{"compound": "InAlP2(001) contacted by ZrIr2", "method": "ML-DFT-r2SCAN", "interfacial energy [J/m^2]": 0.42}